Estimates, from a fitted model

compound | ML-estimated formation enthalpy [eV/atom]
Y5P3, -1.4
Mg23Sn6, -0.16
N2Ag8SeO4 (Pnma), -0.06
Y3N2, -1.6
In2Ni, -0.20
Cd2SeO3, -1.1
Mn3Sb2, -0.16
Co4C3, 0.14
InCo7, 0.02
Tb5Sb3, -1.1
Co2GeO4H2, -1.3
NaGa2ClO7, -1.3
FeBrO (Pmmn), -1.3
Ce5Si3, -0.72
SmAg3S3 (R3c), -0.9
CdP, -0.17